KNaAg4P2Se8 (I-42m) by ML-r2SCAN meta-GGA -> formation energy with SOC -0.4 eV/atom
Cu2PoTe3 (P21/c) by ML-r²SCAN+rVV10 -> C11 56 GPa
Ba4Ga2Te2Se5 (P4/mbm) by ML-r²SCAN+rVV10 and r²SCAN -> electron polaron stabilization energy 53 meV
Mn2SiF6 (P-3m1) by ML-r²SCAN+rVV10 and r²SCAN -> frequency of the highest polar LO mode 751 cm^-1